Estimates, from a fitted model

The ML-estimated band gap energy of Zn0.69Mg0.31O equals 3.9 eV.

The ML-estimated formation enthalpy of tetragonal FeTeGaO6 (P42nm) equals -1.63 eV/at..

The ML-estimated band gap energy of Ta2SrAs2O11 equals 3.7 eV.

The ML-estimated electrical resistivity of O0.01Zr0.99H1.96 equals 41.7 μΩ cm.

The ML-estimated band gap energy of SrP5O8 equals 6.0 eV.

The ML-estimated band gap energy of Na0.05Rb0.95HoSe2 equals 3.0 eV.

The ML-estimated band gap energy of CsAlO3 equals 4.1 eV.

The ML-estimated band gap energy of Li2Dy2SiSe6 equals 2.2 eV.